Properties predicted by machine learning for materials that may not exist (not calculations).

When Ce3Al2Ba2 [Immm] is calculated with ML-r2SCAN meta-GGA, the specific heat cv at 298 K is 0.23 J/(g K).